Estimates for ideal, clean interfaces

Compound & Method & Remark & Work of separation [J m⁻²] \\
\hline
hexagonal PtSb (10-10)/tetragonal TiAl₃ (001) & ML-estimated r²SCAN+rVV10 & - & 2.25 \\
fcc Ni (111)/tetragonal SnO₂ (100) & ML-estimated r²SCAN+rVV10 & this method failed a lab check: work of separation & 1.84 \\
tetragonal Ta₃B₂ (100)/hexagonal Cd (10-10) & ML-estimated r²SCAN+rVV10 & - & 2.49 \\
orthorhombic CoGe₂ (110)/orthorhombic ScGe (010) & ML-estimated r²SCAN+rVV10 & - & 2.46 \\
orthorhombic PtSi (011)/hexagonal Nb₃Se₄ (11-20) & ML-estimated r²SCAN+rVV10 & - & 1 \\
Fm-3m YH2(111) on P21/c MoO2(10-1) & ML-estimated r²SCAN+rVV10 & - & 2.49 \\
P63/mmc Re(0001) on R-3m B13C2(0001) & ML-estimated r²SCAN+rVV10 & - & 5.76 \\
fcc Pb (110)/orthorhombic MoO₃ (100) & ML-estimated r²SCAN+rVV10 & this method failed a lab check: work of separation & 0.58 \\
fcc Pt (111)/half-Heusler ThNiSn (100) & ML-estimated r²SCAN+rVV10 & this method failed a lab check: work of separation & 3.6 \\
TaN (11-20) [P-62m]/rhombohedral KDyS₂ (10-14) & ML-estimated r²SCAN+rVV10 & this method failed a lab check: work of separation & 0.68 \\
tetragonal PaAs₂ (001)/trirutile MgSb₂O₆ (001) & ML-estimated r²SCAN+rVV10 & this method failed a lab check: work of separation & 3.12 \\
tetragonal Sr₂ZnN₂ (001)/tetragonal Cu₂ZnSnSe₄ (100) & ML-estimated r²SCAN+rVV10 & - & 1.09 \\
Ga (010) bonded to V-terminated V₃Si (001) & ML-estimated r²SCAN+rVV10 & this method has passed no lab check, and failed one on pairs that react & 3.54 \\
tetragonal MnF₂ (100)/trigonal SiO₂ (10-11) & ML-estimated r²SCAN+rVV10 & - & 1.76 \\
P63/mmc BaNiO3(10-10) on F-43m SiC(110) & ML-estimated r²SCAN+rVV10 & - & 0.45 \\
I41/amd WB(112) on Im-3m Na(100) & ML-estimated r²SCAN+rVV10 & - & 1.36 \\
AlB2-type ThNi₂ (0001)/tetragonal Hf₂Ge (112) & ML-estimated r²SCAN+rVV10 & - & 4.61 \\
Pnma MoGe2(100) on P63/m Nb3Se4(11-20) & ML-estimated r²SCAN+rVV10 & - & 1.53 \\
hexagonal VP (10-10)/cubic YPt₃ (100) & ML-estimated r²SCAN+rVV10 & - & 3.69 \\
cubic CuBr (110)/cubic Ag₂O (110) & ML-estimated r²SCAN+rVV10 & - & 0.62 \\
hexagonal Cr₂AlC (0001)/rhombohedral LaCuO₃ (01-12) & ML-estimated r²SCAN+rVV10 & - & 7.75 \\
orthorhombic SrRuO₃ (010)/cubic PbTiO₃ (100) & ML-estimated r²SCAN+rVV10 & this method failed a lab check: work of separation & 2.9 \\
Pnma HfSi(110) on Fm-3m CaF2(110) & ML-estimated r²SCAN+rVV10 & this method failed a lab check: work of separation & 0.85 \\
R-3m PtCoO2(11-20) on I41/amd Sn(101) & ML-estimated r²SCAN+rVV10 & - & 2.13 \\